Estimates, from a fitted model

For each compound: ML-estimated average atomic volume [Å³ per atom]; ML-estimated Debye temperature θ_D [K]
Sr0.07Pb0.93S | 26.4 200
CuC2Pt3 | 12.55 270
Sr2CaMgAl2F14 | 12.54 440
Cu0.92Fe0.08 | 11.88 340
DyCoC6Br6O4 | 23.8 160
Te12As2S2F21 | 20.8 160
Na2SH6SeO10 | 11.01 340
TbPb2Cl7 | 26.3 160
Cr0.5B0.5H27C31O | 9.98 290
Cs6Na3AlSb4 | 40.0 130
MoC4Se4F6 | 17.95 170
Cs2TiCu2O4 | 19.45 230
Na6In2Sn2Sb2Se13 | 26.6 180
monoclinic potassium lanthanum tetraphosphate (P2_1) | 13.86 410
Nb3Bi3F22 | 14.96 230
monoclinic CaH2MoO5 (P2_1/c) | 11.98 370
Nb2NC | 10.78 650
FePbSe2O6 | 14.72 270
Li2NiSnSe4 | 22.3 220
Sn2H3CPS3Cl2 | 19.89 190
triclinic Rb4NiO2Te18H4 (P-1) | 30.0 150
Na4CuReC5BrO | 18.19 250
In2Sb3SeS4I5 | 30.3 150
Mo0.08W0.92S2 | 17.74 260
PbFBr0.21I0.79 | 25.6 130
SrP4H16N2O16 | 9.85 380
Sm2Ni2Br2O3 | 17.71 220
monoclinic KInAs2O7 (P2_1/c) | 14.73 350
CoAs2H5O7 | 10.55 350
Rb2Te4As3CF19 | 18.42 160
Sr2Fe2Rh4O11 (C2/c) | 11.79 390
Cs2H5F7 | 15.49 180